Estimates, from a fitted model

ML-estimated bulk modulus [GPa]:
Se₄SnTe, 30.6
Ca₂Cu₂NiO₂Se₂, 69
Cr₄NaO₈Y, 183
HfP, 157
Se₆Ta₃V, 90
Y₁₀Ir₀.₃₉Cd₃.₆₁, 51
Al₆Te, 62
Te₀.₃O₀.₇, 54